{"formula": "BaZr0.5Sn0.5O3/SrSnO3 interface (substrate: BaHf0.25Sn0.75O3(001))", "xc": "an ML model of a dielectric-dependent hybrid + SOC", "remark": "this method failed a lab check", "valence band offset of BaZr0.5Sn0.5O3 with respect to SrSnO3 [eV]": 0.1}
{"formula": "La0.5Bi0.5ScO3/Ba0.5Ca0.5ZrO3 interface (substrate: GdScO3(001))", "xc": "an ML model of a dielectric-dependent hybrid + SOC", "remark": "this method failed a lab check", "valence band offset of La0.5Bi0.5ScO3 with respect to Ba0.5Ca0.5ZrO3 [eV]": 1.4}